Estimated by a model fitted to DFT

ML-hybrid DFT (HSE06) gives As on Si's site next to Zn on Si's site in alpha-quartz SiO2 [P3221] (remark: shallow levels aren't counted) a transition level above valence band (-1/-3) of 6.29 eV.
ML-estimated hybrid DFT (HSE06) predicts that the Sr-Cr pair (Sr_Hf–Cr_i) in ferroelectric orthorhombic HfO2 (remark: shallow levels aren't counted) has a transition level above valence band (+1/0) of 2.55 eV.
estimated hybrid DFT (HSE06) gives the Mg-Y pair (MgGa–YGa) in β-Ga2O3 [No. 12] (remark: shallow levels aren't counted) a transition level above valence band (+1/0) of 0.53 eV.
estimated hybrid DFT (HSE06) gives the Be-Li pair (Be_i–Li_i) in wurtzite GaN (remark: shallow levels aren't counted) a transition level above valence band (+3/+1) of 2.88 eV.